Estimates for ideal, clean interfaces

Task: estimate the ML-predicted r2SCAN+rVV10 result for a tetragonal Ti₅Si₄ (001)/tetragonal Zr₂Si (001) stack.
Answer: work per unit area to separate the interface into two free surfaces 3.92 J m-2

Q: What does ML-predicted r2SCAN+rVV10 give for a D022 NbGa₃ (001)/tetragonal Zr₃Ge (100) stack?
A: The work per unit area to separate the interface into two free surfaces is 3.28 J m-2.

Task: estimate the ML-predicted r2SCAN+rVV10 result for Pm-3n Nb3Sn(110) on Fm-3m PtIn2(110).
Answer: work per unit area to separate the interface into two free surfaces 3.25 J m-2

Task: estimate the ML-predicted r2SCAN+rVV10 result for a trigonal AgScSe₂ (10-10)/tetragonal La₂Pd₂O₅ (100) stack.
Answer: work per unit area to separate the interface into two free surfaces 1.36 J m-2